# Learned estimates of DFT results for materials that may not exist

[ML-r²SCAN] trigonal Si3Ge4Te6Se2(0001) surface (P-3, #147): ionization energy = 5.12 eV
[ML-r2SCAN+rVV10] monoclinic Ga5TlTe8(10-1) surface (P2, #3): ionization energy = 5.21 eV
[ML-r2SCAN+rVV10] orthorhombic Rb3BAs2(112) surface (Immm, #71): ionization energy = 2.77 eV
[ML-r²SCAN] Y3MoN5 (Pnma), (101) surface: ionization energy = 4.22 eV
[ML-r²SCAN] triclinic TiCa4N4(10-1) surface (P-1, #2): ionization energy = 2.48 eV
[ML-r²SCAN] hexagonal BeRbAs(11-24) surface (P63/mmc, #194): ionization energy = 3.27 eV
[ML-r²SCAN] orthorhombic CdKAsO4(001) surface (Pnma, #62): ionization energy = 6.15 eV
[ML-r2SCAN+U] Pd(IO3)2 (P21), (10-1) surface: ionization energy = 6.24 eV